Estimated by a model fitted to DFT

HoMg(110) (Pm-3m)/MgIn2S4(100) (Fd-3m) interface; surrogate r2SCAN+rVV10 (remark: this method failed a lab check: work of separation); work of separation 2.69 J/m²
ZrN(100) (Fm-3m)/TlF3(010) (Pnma) interface; surrogate r2SCAN+rVV10 (remark: this method failed a lab check: work of separation); work of separation 5.77 J/m²
ZrB2(10-11) (P6/mmm)/ErSb(100) (Fm-3m) interface; surrogate r2SCAN+rVV10; work of separation 1.77 J/m²
CuZn(110) deposited on TaN-terminated Ta2N(−12−11) (ε-Fe2N structure); surrogate r2SCAN+rVV10 (remark: this method has passed no lab check, and failed one on pairs that react); work of separation 3.09 J/m²
Fm-3m SrO(100) on P4/nmm LaSF(001); surrogate r2SCAN+rVV10; work of separation 0.43 J/m²
TiS3(001) (P2_1/m)/Sc2O3(110) (Ia-3) interface; surrogate r2SCAN+rVV10; work of separation 0.59 J/m²
Pd2Si(10-10) (P-62m)/CsS(011) (Immm) interface; surrogate r2SCAN+rVV10 (remark: this method failed a lab check: work of separation); work of separation 0.57 J/m²
Fm-3m Ni(111) on P-3m1 La2O2S(0001); surrogate r2SCAN+rVV10 (remark: this method failed a lab check: work of separation); work of separation 1.26 J/m²
C2/m Ta2Te3(20-1) on Pm-3n Mo3Ge(110); surrogate r2SCAN+rVV10; work of separation 1.69 J/m²
ZrN(100) (Fm-3m)/ZrH2(101) (I4/mmm) interface; surrogate r2SCAN+rVV10; work of separation 1.62 J/m²
In(101) (I4/mmm)/LaFeO3(110) (Pnma) interface; surrogate r2SCAN+rVV10 (remark: this method failed a lab check: work of separation); work of separation 0.95 J/m²
LaTe(100) (Fm-3m)/Zr2Ni(211) (I4/mcm) interface; surrogate r2SCAN+rVV10; work of separation 1.78 J/m²
Pnma SrGd2O4(100) on R-3m Ba3Nb2O8(0001); surrogate r2SCAN+rVV10; work of separation 0.83 J/m²
Be(0001) (P6_3/mmc)/WSe2(0001) (P6_3/mmc) interface; surrogate r2SCAN+rVV10 (remark: this method failed a lab check: work of separation); work of separation 0.37 J/m²
Cu(100) (Fm-3m)/GeO2(10-11) (P3_121) interface; surrogate r2SCAN+rVV10 (remark: this method failed a lab check: work of separation); work of separation 1.92 J/m²
LaZn(110) (Pm-3m)/Ti3B4(001) (Immm) interface; surrogate r2SCAN+rVV10; work of separation 2.52 J/m²
BaTe(100) (Fm-3m)/SiS2(110) (Ibam) interface; surrogate r2SCAN+rVV10; work of separation 0.22 J/m²
PtGe2(110) (Pnnm)/Zr(0001) (P6_3/mmc) interface; surrogate r2SCAN+rVV10; work of separation 3.37 J/m²
HfSi(001) (Pnma)/YNbO4(010) (C2/c) interface; surrogate r2SCAN+rVV10 (remark: this method failed a lab check: work of separation); work of separation 1.25 J/m²
Ru(0001) (P6_3/mmc)/ThCu2P2(10-11) (P-3m1) interface; surrogate r2SCAN+rVV10 (remark: this method failed a lab check: work of separation); work of separation 2.87 J/m²
Gd2BiO2(101) (I4/mmm)/HgIn(10-14) (R-3m) interface; surrogate r2SCAN+rVV10; work of separation 1.01 J/m²
V3B4(001) (Immm)/PbTiO3(210) (P4mm) interface; surrogate r2SCAN+rVV10 (remark: this method failed a lab check: work of separation); work of separation 2.88 J/m²
Ag(110) (Fm-3m)/PtAl(110) (P2_13) interface; surrogate r2SCAN+rVV10; work of separation 2.38 J/m²
Pd(001) deposited on V-terminated V2AlC(0001) (211 MAX structure); surrogate r2SCAN+rVV10 (remark: this method has passed no lab check, and failed one on pairs that react); work of separation 5.22 J/m²